Machine-learning estimates for known or invented materials (not calculations).

[ML-r2SCAN] HgZn₃Se₂S₂ (C2, monoclinic), (001)-oriented surface: ionization potential = 5.91 eV
[ML-r2SCAN+U+rVV10] Cu3Ta2O8 (P-1), (001) surface: ionization potential = 7.12 eV
[ML-r2SCAN] Li₃Nb₃TeO₁₂ (P1, triclinic), (010)-oriented surface: ionization potential = 7.26 eV
[ML-r2SCAN+rVV10] BaCaYCuTeSe3 (Cmc21), (100) surface: ionization potential = 4.50 eV
[ML-r2SCAN] ZrAs₂O₅ (Pbcn, orthorhombic), (001)-oriented surface: ionization potential = 6.16 eV
[ML-r2SCAN] CaTm₂Te₄ (Pnma, orthorhombic), (001)-oriented surface (remark: 4f levels left out): ionization potential = 5.58 eV
[ML-r2SCAN+rVV10] Fr₃CsSb₄Cl₂₄ (P1̄, triclinic), (001)-oriented surface: ionization potential = 7.57 eV
[ML-r2SCAN] ZrTi₃O₈ (P2/c, monoclinic), (011)-oriented surface: ionization potential = 7.80 eV
[ML-r2SCAN+rVV10] Zn₂In₂Al₇P₉ (Imm2, orthorhombic), (011)-oriented surface: ionization potential = 5.17 eV
[ML-r2SCAN+rVV10] B₂₇Sb₁₄Te₆As₇Se₃ (I4mm, tetragonal), (103)-oriented surface: ionization potential = 4.90 eV
[ML-r2SCAN+rVV10] Li₂Tl₂O₄(OH)₄ (P2₁/c, monoclinic), (100)-oriented surface: ionization potential = 6.44 eV
[ML-r2SCAN] SiSeTe (P2₁/c, monoclinic), (100)-oriented surface: ionization potential = 5.72 eV
[ML-r2SCAN] SrBeSe2 (C2/m), (401) surface: ionization potential = 5.11 eV
[ML-r2SCAN+U+rVV10] NiSc2SnO6 (R3), (21-31) surface: ionization potential = 5.87 eV
[ML-r2SCAN+rVV10] K2HgTe (Fm-3m), (111) surface: ionization potential = 3.65 eV
[ML-r2SCAN+rVV10] NaInBiSb₃ (Pnma, orthorhombic), (112)-oriented surface: ionization potential = 4.38 eV
[ML-r2SCAN] BaCdTi₂O₆ (Fm3̄m, cubic), (211)-oriented surface: ionization potential = 6.37 eV
[ML-r2SCAN] Ag6IrO4(SeO4) (I41/amd), (101) surface: ionization potential = 5.52 eV
[ML-r2SCAN+rVV10] ZnSiN₂ (Pna2₁, orthorhombic), (310)-oriented surface: ionization potential = 5.55 eV
[ML-r2SCAN+U] LaVO2F2 (Pc), (230) surface: ionization potential = 4.04 eV
[ML-r2SCAN] TlAl₂O₄ (Fd3̄m, cubic), (111)-oriented surface: ionization potential = 5.10 eV
[ML-r2SCAN+rVV10] SiS₂ (C2, monoclinic), (111̄)-oriented surface: ionization potential = 6.49 eV
[ML-r2SCAN] Li₆InCd₈Br₂₄ (C2, monoclinic), (100)-oriented surface: ionization potential = 5.64 eV
[ML-r2SCAN] K2TiS3 (Cmcm), (111) surface: ionization potential = 4.79 eV